These calculated values have been blurred a little, so none is exact

Within approximate HSE06, Si on Ga's site next to a vacancy of O in InGaZnO4 in P2/m (an ordered alloy) is found to have a binding energy (positive if they attract) (Si_Ga(+1) + v_O(0) → Si_Ga–v_O(+1)) of -0.01 eV.
H in an interstitial position (H(i)) in monoclinic HfO2 in P2_1/c was studied in approximate HSE06, where its transition level above valence band (+1/-1) equals 3.95 eV.
F on O's site next to N on O's site in bixbyite In2O3 in Ia-3 was studied in approximate HSE06, where its transition level below conduction band (+2/+1) equals 1.22 eV.
Diffusion of the S(O)-V(O) complex in θ-Al2O3 in C2/m (q = 0) was studied in approximate HSE06 (remark: At the highest saddle the closed shell isn't the lowest electronic state), where its migration barrier (along [0 1 0]) equals 4.35 eV.